Please note that all values here are machine-learned estimates of the indicated method's results, not actual calculations or measurements. Some random noise has been added.

Next is a film of Sb(0001) on ζ-Fe2N-type W2C(111) with Mn at a coverage of 1.40 ML at the interface (remark: this method has passed no lab check, and failed one on pairs that react), where estimated r2SCAN+rVV10 puts the interfacial work of separation (both surfaces relaxed, impurity retained by the one that binds it more strongly) at 3.00 J/m2.
Using estimated r2SCAN, we find that the interfacial work of separation for the Cu(111)/N-ended tungsten carbide-type TaN(10-12) stack with 7.8e14 atoms/cm² of N between the layers (remark: not checked against measurements) is about 0.5 J/m².
For a layer of In(101) on a substrate of orthorhombic perovskite-type YAlO3(100) with Zr at an areal density of 11.4 nm^-2 sandwiched between them (remark: this method failed a lab check: a work of adhesion's change between two substrates), the relaxed work of adhesion expected from estimated r2SCAN+rVV10 is 3.0 J/m².
In estimated r2SCAN+rVV10, the relaxed work of adhesion associated with the Sn(100)/niobium monoxide-type NbO(110) interface with a sheet density of 7.3e14 F atoms per cm² (remark: this method has passed no lab check, and failed one on pairs that react) is 0.4 J/m².
As for Ga(010) bonded to VN(110) (rock salt structure) with P at 13.5 atoms per nm² in between (remark: not checked against measurements), the work of separation after relaxation with estimated r2SCAN comes out at about 0.6 J/m2.
When NiAl(110) on Si-ended Ti3SiC2(0001) (312 MAX structure) with O at 3.4 atoms per nm² between them (remark: not checked against measurements) is treated with estimated r2SCAN, the work of adhesion (energy per area to part the interface into relaxed surfaces, leaving the impurity where the energy is lower) is about 1.9 J/m2.
In the case of an interface holding a sheet density of 1.1e15 Cl atoms per cm² between Cu(001) and ζ-Fe2N-type V2C(111) (remark: this method has passed no lab check, and failed one on pairs that react), the relaxed film-substrate work of separation from estimated r2SCAN+rVV10 is about 0.8 J/m².
The relaxed film-substrate work of separation that estimated r2SCAN+rVV10 assigns to a layer of Co(0001) on a substrate of quartz-type SiO2(0001) with F at a dose of 4.9e14 cm^-2 sandwiched between them (remark: this method failed a lab check: a work of adhesion's change between two substrates) is 0.4 J/m².
